Estimated by a model fitted to DFT

Formula & Symmetry & Case & Theory & Remark & Result \\
\hline
wurtzite GaN & P63mc & substitutional Si on the Ga sublattice next to a C atom at an interstitial site & surrogate HSE06 & shallow levels aren't counted & depth of the +2/+1 level below the CBM 2.02 eV \\
bulk 2H-WS2 & - & single Co interstitial paired with interstitial Co at nearest-neighbour distance & ML-estimated HSE06 & - & complex binding energy, Co_i(0) + Co_i(+1) → Co_i–Co_i(+1) 0.07 eV \\